Output of a DFT surrogate for possibly hypothetical materials (not simulated directly)

We ran ML-r²SCAN+rVV10 on the (110) HfNi3Pt surface in Pm-3m and found that its work function Φ is 4.41 eV.
We ran ML-DFT (r2SCAN) on the (10-12) RhZrTe4 surface in P63/mmc and found that its work function Φ is 4.95 eV.
When the (001) surface of SrGa2Al in Pnma is calculated with ML-DFT (r2SCAN), the work function Φ is 3.32 eV.
When the (001) surface of Cr3Mn2 in I4/mmm is calculated with ML-r²SCAN+rVV10, the work function Φ is 3.86 eV.
We ran ML-DFT (r2SCAN) on the (11-20) Y3Hf9CN12 surface in P-6m2 and found that its work function Φ is 3.06 eV.
When the (021) surface of NbSe5 in Cmcm is calculated with ML-r²SCAN+D4, the work function Φ is 4.61 eV.
We ran ML-r²SCAN+rVV10 on the (100) FeNi2Pd4Pt surface in C2/m and found that its work function Φ is 4.81 eV.
When the (11-20) In3TaS2 surface in R3m is calculated with ML-r²SCAN+rVV10, the work function Φ is 4.05 eV.
We ran ML-DFT (r2SCAN) on the (113) HfTaAl6 surface in P4/mmm and found that its work function Φ is 4.15 eV.
When the (100) RaIrO3 surface in C2/m is calculated with ML-DFT (r2SCAN), the work function Φ is 3.02 eV.
When the (001) surface of RuSn5P in P4/mmm is calculated with ML-DFT (r2SCAN), the work function Φ is 4.42 eV.
We ran ML-DFT (r2SCAN) on the (10-10) CsHf3Bi4Sb surface in P6/mmm and found that its work function Φ is 3.32 eV.
When the (210) Pd2MnSb surface in Fm-3m is calculated with ML-DFT (r2SCAN), the work function Φ is 4.45 eV.
We ran ML-DFT (r2SCAN) on the (0001) surface of ScZrPt2Ti2 in P-6m2 and found that its work function Φ is 3.08 eV.
We ran ML-DFT (r2SCAN) on the (101) Sn8Au surface in I4/mmm and found that its work function Φ is 4.24 eV.
We ran ML-DFT (r2SCAN) on the (111) Fe5Si3 surface in P4/mmm and found that its work function Φ is 4.55 eV.
When the (311) Ti3MnCP2 surface in Fd-3m is calculated with ML-DFT (PBEsol), the work function Φ is 3.90 eV.
We ran ML-DFT (r2SCAN) on the (112) SmCo2Ti2 surface in I4/mmm and found that its work function Φ is 3.52 eV.
When the (0001) La3Hg surface in P63/mmc is calculated with ML-DFT (r2SCAN), the work function Φ is 3.08 eV.
When the (10-12) surface of Nb3W4Mo in P-3m1 is calculated with ML-DFT (r2SCAN), the work function Φ is 4.24 eV.
When the (121) surface of Cr9FeB6 in I4/m is calculated with ML-DFT (PBEsol), the work function Φ is 4.84 eV.
We ran ML-DFT (r2SCAN) on the (130) YZn3Ga2 surface in Immm and found that its work function Φ is 4.11 eV.
We ran ML-DFT (r2SCAN) on the (110) surface of CaB12 in Fm-3m and found that its work function Φ is 3.80 eV.
We ran ML-DFT (r2SCAN) on the (11-26) surface of Zr3TiCr5 in P-6m2 and found that its work function Φ is 3.62 eV.